Machine-learning estimates, not calculations

Crystal, Case, Functional, Remark, Result
m-HfO2, I(O)-Ni(i), ML-predicted DFT-HSE06, shallow levels aren't counted, (4+/5+) defect level above the top of the valence band 0.55 eV
4H-CSi, Zn(Si)-F(i), ML-estimated DFT-HSE06, shallow levels aren't counted, (0/+) defect level above the top of the valence band 0.11 eV